These calculated values have been blurred a little, so none is exact.

For a V_La-V_O pair in rhombohedral perovskite lanthanum aluminate, we find the approximate hybrid DFT (HSE06) binding energy of the complex for V_La (q = -3) + V_O (q = +1) → (V_La-V_O) (q = -2) (> 0 is attractive) to be 0.44 eV.
The approximate hybrid DFT (HSE06) functional places the binding energy of the complex for EF at the VBM (> 0 is attractive) for a Ca_Al-V_N pair in wurtzite aluminum nitride (P63mc, no. 186) at 1.70 eV.
In this work, the binding energy of the complex for Zr_Al (q = +1) + V_Al (q = 0) → (Zr_Al-V_Al) (q = +1) (> 0 is attractive) for a Zr_Al-V_Al pair in wurtzite aluminum nitride (P63mc, no. 186) (remark: v_Al can rearrange into a lower defect) at the approximate hybrid DFT (HSE06) level is about 0.47 eV.
At the approximate hybrid DFT (HSE06) level, the binding energy of the complex for Al_Zr (q = 0) + La_Zr (q = 0) → (Al_Zr-La_Zr) (q = 0) (> 0 is attractive) for an Al_Zr-La_Zr pair in m-zirconia (remark: the host may rearrange around Al_Zr–La_Zr(0)) is 2.3 eV.
Based on approximate PBE0, the binding energy of the complex for F_O (q = -1) + V_O (q = 0) → (F_O-V_O) (q = -1) (> 0 is attractive) for a F_O-V_O pair in sinoite (disilicon dinitride oxide) is estimated at about -0.24 eV.
